amorphous Ta2O5-doped TiO2 (4.2 mol% Ta2O5) was studied in ML-r2SCAN with HSE06's shift (remark: a learned potential made the glass; this method failed a lab check), where its predicted Tauc gap equals 4.01 eV.
the NbPt2/In2AsP (001) contact was studied in ML-r2SCAN with HSE06 band edges (remark: this method failed a lab check), where its electron barrier equals 0.03 eV.
Within ML-r2SCAN+rVV10 with HSE06 band edges, monolayer MoS2 on Ni(111) (remark: this method failed a lab check) is found to have an electron barrier of 0.77 eV.
Within ML-r2SCAN+rVV10 with HSE06 band edges, monolayer MoSSe (S side down) on Tl(0001) (remark: this method failed a lab check) is found to have an electron barrier of 0.17 eV.